Surrogate-model predictions

CuScS2(11-20) with an OsAs2(101) overlayer by estimated r2SCAN+rVV10 -> work of separation 1.5 J/m²
Li2PdO2(011) with a NbSe2(0001) overlayer by estimated r2SCAN+rVV10 (remark: this method failed a lab check: work of separation) -> work of separation 0.5 J/m²
interface between Pt(111) and fluorite-structured CdF2(110) by estimated r2SCAN+rVV10 (remark: this method failed a lab check: a work of adhesion's change between two substrates) -> work of separation 1 J/m²
YNi2(100) with a Ta2C(0001) overlayer by estimated r2SCAN+rVV10 -> work of separation 4.1 J/m²
P6222 NbSi2(0001) on Fd-3m YNi2(111) by estimated r2SCAN+rVV10 -> work of separation 3.6 J/m²
InTaO4(110) with a cubic CuI(110) overlayer by estimated r2SCAN+rVV10 -> work of separation 0.5 J/m²
ThRh3(100) with a LaGa2(10-12) overlayer by estimated r2SCAN+rVV10 -> work of separation 3.8 J/m²
Pd(111) with a TaSe3(10-1) overlayer by estimated r2SCAN+rVV10 -> work of separation 1.2 J/m²